Approximate values from a learned model for possibly hypothetical materials:

Q: What does ML-r²SCAN give for monoclinic DyN3O9 (P21/c, monoclinic)?
A: The average lattice thermal conductivity κL at 300 K without isotope scattering (Boltzmann transport equation, r2SCAN) is 1.03 W/(m K).

Q: What does ML-r²SCAN give for tetragonal OsLi2F6 (P42/mnm, tetragonal) (for T = 300 K)?
A: The lattice thermal conductivity κ_pure of isotopically pure material is 2.92 W/(m K).

Q: What does ML-r²SCAN give for Si3N4 (P42/n) (temperature: 300)?
A: The average lattice thermal conductivity κL at 300 K without isotope scattering (Boltzmann transport equation, r2SCAN) is 141 W/(m K).

Q: What does ML-r2SCAN+rVV10 give for rhombohedral Cd4Ag3KGe3Si3Sb12 (R3, rhombohedral) (temperature: 300)?
A: The average lattice thermal conductivity κL at 300 K without isotope scattering (Boltzmann transport equation, r2SCAN) is 0.62 W/(m K).

Q: What does ML-r²SCAN give for tetragonal NbThNaH2Se3 (I-42m, tetragonal) (for T = 300 K)?
A: The lattice thermal conductivity κ_pure of isotopically pure material is 3.4 W/(m K).

Q: What does ML-r²SCAN give for triclinic Lu4Ca3Sr3H6O17 (P-1, triclinic) (for T = 300 K)?
A: The lattice thermal conductivity κ_pure of isotopically pure material is 2.63 W/(m K).

Task: estimate the ML-r²SCAN result for TlSbTe2 (R-3m).
Answer: average lattice thermal conductivity κL at 300 K without isotope scattering (Boltzmann transport equation, r2SCAN) 0.88 W/(m K)

Q: What does ML-r²SCAN give for monoclinic BaLa2Te5O14 (C2/c, monoclinic) (for T = 300 K)?
A: The lattice thermal conductivity κ_pure of isotopically pure material is 1.03 W/(m K).

Task: estimate the ML-r²SCAN result for trigonal CdMg2Te3 (P31, trigonal) (temperature: 300).
Answer: average lattice thermal conductivity κL at 300 K without isotope scattering (Boltzmann transport equation, r2SCAN) 4.3 W/(m K)

Task: estimate the ML-r²SCAN result for ZrSiPb3O7 (P21/c) (at 300 K).
Answer: lattice thermal conductivity κ_pure of isotopically pure material 0.88 W/(m K)

Task: estimate the ML-r2SCAN+rVV10 result for tetragonal Ga2PtSiS6 (P-4, tetragonal).
Answer: average lattice thermal conductivity κL at 300 K without isotope scattering (Boltzmann transport equation, r2SCAN) 9.3 W/(m K)

Task: estimate the ML-r²SCAN result for orthorhombic Tb2TeSe2 (Immm, orthorhombic).
Answer: average lattice thermal conductivity κL at 300 K without isotope scattering (Boltzmann transport equation, r2SCAN) 3.9 W/(m K)

Q: What does ML-r2SCAN+U give for rhombohedral WNiCa2O6 (R3, rhombohedral) (for T = 300 K)?
A: The lattice thermal conductivity κ_pure of isotopically pure material is 4.4 W/(m K).

Task: estimate the ML-r²SCAN result for SrSn2Cl6·5H2O (C2/c) (at 300 K).
Answer: lattice thermal conductivity κ_pure of isotopically pure material 0.68 W/(m K)

Task: estimate the ML-r2SCAN+U result for Ba2Cd2Ga2Cr7Sn2O22 (P-3m1) (at 300 K).
Answer: lattice thermal conductivity κ_pure of isotopically pure material 4.9 W/(m K)

Q: What does ML-r2SCAN+rVV10 give for wurtz-kesterite ZnCu2SiSe4 (for T = 300 K)?
A: The lattice thermal conductivity κ_pure of isotopically pure material is 4.4 W/(m K).

Q: What does ML-r2SCAN+rVV10 give for triclinic Sr7Ra8BaSb8O4 (P-1, triclinic) (for T = 300 K)?
A: The lattice thermal conductivity κ_pure of isotopically pure material is 0.85 W/(m K).

Task: estimate the ML-r2SCAN+U result for tetragonal MnNiMg14O16 (P4/mmm, tetragonal) (for T = 300 K).
Answer: lattice thermal conductivity κ_pure of isotopically pure material 30.1 W/(m K)

Task: estimate the ML-r2SCAN+U result for rhombohedral MgSnF6 (R-3, rhombohedral) (for T = 300 K).
Answer: lattice thermal conductivity κ_pure of isotopically pure material 6.3 W/(m K)

Task: estimate the ML-r²SCAN result for ErGa3N4 (P2/c) (at 300 K).
Answer: lattice thermal conductivity κ_pure of isotopically pure material 12.5 W/(m K)

Q: What does ML-r²SCAN give for trigonal MgGe12C12 (P3m1, trigonal) (temperature: 300)?
A: The average lattice thermal conductivity κL at 300 K without isotope scattering (Boltzmann transport equation, r2SCAN) is 125 W/(m K).

Q: What does ML-r2SCAN+rVV10 give for monoclinic C6H10Cu2N20 (P21/c, monoclinic) (temperature: 300)?
A: The average lattice thermal conductivity κL at 300 K without isotope scattering (Boltzmann transport equation, r2SCAN) is 1.54 W/(m K).

Task: estimate the ML-r²SCAN result for orthorhombic Zn3BaO4 (Cmmm, orthorhombic) (for T = 300 K).
Answer: lattice thermal conductivity κ_pure of isotopically pure material 2.88 W/(m K)

Task: estimate the ML-r²SCAN result for orthorhombic SnMg2SiN4 (Pmn21, orthorhombic).
Answer: average lattice thermal conductivity κL at 300 K without isotope scattering (Boltzmann transport equation, r2SCAN) 49 W/(m K)